A fitted model's guesses for materials that may not exist

[ML-r²SCAN] Ge4K2O9 (P63/m, #176) (remark: without LO-TO splitting): highest phonon wavenumber at q = 0 (without LO–TO splitting) = 968 cm-1